None of the values below was calculated or measured; each is a machine-learned estimate of what the named method would yield. Some random noise has been added.

Property: interstitial trapping energy (energy before capture minus energy after, neutral charge states throughout); system: the defect in Si-I made by adding one nitrogen atom in an interstitial position to a monovacancy with one N substituted in its first shell; ML-hybrid DFT (HSE06) value: about 4.6 eV.
The trapping energy (energy released when the neutral cluster binds one more neutral interstitial) obtained with ML-hybrid DFT (HSE06) for diamond cubic elemental silicon (Fd-3m) containing nickel at an interstitial site attached to the Se2V cluster is 2.76 eV.
As for a substitutional tellurium impurity adjacent to tungsten at an interstitial site in diamond cubic silicon, the binding energy (positive if they attract) (between neutral defects) with ML-hybrid DFT (HSE06) comes out at 0.4 eV.
The value we adopt for the ML-hybrid DFT (HSE06) binding energy (positive if they attract) (between neutral defects) of Ag on Si's site next to Pt on Si's site in zinc-blende SiGe (F-43m, an ordered alloy) is 0.5 eV.
Modelling a complex of a Co-on-Ge substitution and the Si vacancy in zinc-blende SiGe (F-43m, ordered mixed crystal) with ML-hybrid DFT (HSE06), one finds that the binding energy (positive if they attract) (between neutral defects) is 1.5 eV.
With the ML-hybrid DFT (HSE06) functional, the binding energy (positive if they attract) (between neutral defects) for a pair made of a hafnium interstitial and platinum replacing germanium in zinc-blende SiGe (F-43m, ordered alloy) works out to 1.7 eV.
Using ML-hybrid DFT (HSE06), we find that the interstitial binding energy (relative to the existing neutral cluster and a distant neutral interstitial, positive if bound) for a single carbon interstitial attached to a vacancy decorated with two N on adjacent substitutional sites in elemental silicon-I is 2.1 eV.
Method: ML-hybrid DFT (HSE06); property: trapping energy (energy released when the neutral cluster binds one more neutral interstitial); structure: the sodium interstitial trapped by a vacant site bordered by four Be in substitutional positions in diamond cubic Si; value: 3.2 eV.
Q: What is the ML-hybrid DFT (HSE06) pairing energy (neutral defects, isolated defects minus complex) for an In–Sn defect pair (In_{Ge}–Sn_{Ge}) in zinc-blende SiGe (F4̄3m, cubic, an ordered alloy)? A: 0.1 eV.
For a cluster of three Zn and one In substituted next to a vacancy in diamond cubic Si (Fd-3m) (remark: all defects neutral), we find the ML-hybrid DFT (HSE06) total cluster binding energy to be 6.5 eV.
As for a vacancy with three Te and one Si on neighbouring lattice sites in α-Ge (remark: all defects neutral), the total vacancy-dopant binding energy with ML-hybrid DFT (HSE06) comes out at 6.82 eV.
